Output of a DFT surrogate for known or invented materials.

Hf5Pt3B (P63/mcm)
functional: ML-DFT (r2SCAN)
unscreened plasma frequency ωp from the r²SCAN functional: 2.65 eV

Zr3NbRu2 (P4/mmm)
functional: ML-DFT (r2SCAN)
plasma frequency ωp: 4.75 eV

Y4RhAg (F-43m)
functional: ML-DFT (r2SCAN)
plasma frequency ωp: 1.27 eV

Sc2RuIr (Fm-3m)
functional: ML-DFT (r2SCAN)
plasma frequency ωp: 6.85 eV

UGaGe2 (P4/mmm)
functional: ML-DFT (r2SCAN)
plasma frequency ωp: 5.09 eV

Ga2O (P21/m)
functional: ML-DFT (r2SCAN)
plasma frequency ωp: 3.09 eV

BaCa3ZnNiPd9 (P-6m2)
functional: ML-DFT (r2SCAN)
plasma frequency ωp: 2.81 eV

Sr6Y2Cu7Rh2Au3 (Fm-3)
functional: ML-DFT (r2SCAN)
plasma frequency ωp: 2.39 eV

ordered Mn2Ge0.5Si0.5C (P-6m2)
functional: ML-DFT (r2SCAN)
plasma frequency ωp: 2.73 eV

LaIrZn2Al (Imm2)
functional: ML-DFT (r2SCAN)
plasma frequency ωp: 4.79 eV

La3Pt2Ga7 (Ccce)
functional: ML-DFT (r2SCAN)
plasma frequency ωp: 3.07 eV

Y4PS3 (Cmmm)
functional: ML-DFT (r2SCAN)
plasma frequency ωp: 4.81 eV

Ca4Zr2AlZn3Ag (Amm2)
functional: ML-DFT (r2SCAN)
plasma frequency ωp: 2.26 eV

Be51CoNi8 (I-42m)
functional: ML-DFT (r2SCAN)
plasma frequency ωp: 2.97 eV

AuMgCo4 (F-43m)
functional: ML-DFT (r2SCAN)
plasma frequency ωp: 5.70 eV

Ir2Te (P-3m1)
functional: ML-r2SCAN+D4, from the Fermi surface
mean plasma frequency: 5.12 eV

CuGe8Se8 (C2/m)
functional: ML-DFT (r2SCAN)
plasma frequency ωp: 2.41 eV

Ca5Fe5Ge2Pt12 (Imm2)
functional: ML-DFT (r2SCAN)
plasma frequency ωp: 2.62 eV

Nb2Fe3Al (P63/mmc)
functional: ML-DFT (r2SCAN)
plasma frequency ωp: 2.20 eV

V4ZnAsN2 (P-6m2)
functional: ML-r2SCAN, from the Fermi surface
mean plasma frequency: 2.37 eV

VMo2Si2 (P4/mbm)
functional: ML-DFT (r2SCAN)
plasma frequency ωp: 3.12 eV

Ba4CuN (P4/mmm)
functional: ML-DFT (r2SCAN)
plasma frequency ωp: 2.16 eV

Mg4Zr3Sb4Pd3Rh5 (P-3m1)
functional: ML-DFT (r2SCAN)
plasma frequency ωp: 2.98 eV

InAl6 (P4/nbm)
functional: ML-DFT (r2SCAN)
plasma frequency ωp: 8.02 eV

ScCu2AgGa2 (P-3m1)
functional: ML-DFT (r2SCAN)
plasma frequency ωp: 5.67 eV

Mg6Zr2Zn (I4/mmm)
functional: ML-r2SCAN+rVV10
plasma frequency ωp: 3.68 eV

Sc5Zn2Ni2Ga (P4/mbm)
functional: ML-DFT (r2SCAN)
plasma frequency ωp: 2.83 eV

ZrTiMnCrAs3 (Pmm2)
functional: ML-DFT (r2SCAN)
plasma frequency ωp: 2.21 eV

FePt2Sn4 (P-3)
functional: ML-DFT (r2SCAN)
plasma frequency ωp: 3.45 eV

NbMnRuIn (F-43m)
functional: ML-DFT (r2SCAN)
plasma frequency ωp: 2.83 eV

Mn4Co11Ge5 (R-3m)
functional: ML-DFT (r2SCAN)
plasma frequency ωp: 4.24 eV

Sr4AuPo3 (Pmm2)
functional: ML-DFT (r2SCAN)
plasma frequency ωp: 1.61 eV